Estimates, from a fitted model

ML-estimated band gap [electron volts]:
Rb<sub>2</sub>Hg<sub>3</sub>Te<sub>4</sub>, 1.59
KGdS<sub>4</sub>Si, 3.72
Hg<sub>6.9</sub>Cu<sub>0.1</sub>SnS<sub>5</sub>I, 1.40
In0.5Al0.5N, 2.86
Lu0.2Yb0.8VO4, 3.72
Ba3Yb0.4Gd0.6B3O9, 4.08
SbPGa0.94Al0.06, 0.91
Rb<sub>2</sub>Hg<sub>6</sub>S<sub>7</sub>, 1.60
Ag<sub>1.96</sub>Cu<sub>0.04</sub>GeS<sub>3</sub>, 1.91
PtH<sub>6</sub>Hg<sub>4</sub>O<sub>6</sub>, 2.58
Rb<sub>3</sub>Au<sub>3</sub>P<sub>2</sub>, 1.56
YFeTe<sub>3</sub>, 0.22
HgInGaSe<sub>4</sub>, 1.72
K<sub>0.99</sub>Tl<sub>0.01</sub>Rb<sub>2</sub>RhF<sub>6</sub>, 3.38
Na4Cd(SnS3)2, 2.35
GaSbAsRhSe<sub>8</sub>, 1.19